Predictions of a model fitted to DFT for materials that may not exist (not first-principles results)

ML-r2SCAN run on melt-quenched amorphous barium aluminum oxynitride (Ba0.71Al0.29O0.92N0.15) (remark: a learned potential made the glass) finished: static dielectric constant ε_0 = 16.9